{"formula": "La2MgPtO6", "sg": "P21/c", "xc": "ML-r²SCAN", "electron effective mass [m_e]": 1.6}
{"formula": "InLi3Rb2S4", "sg": "No. 72", "xc": "ML-r²SCAN", "hole mass [m_e]": 1.8}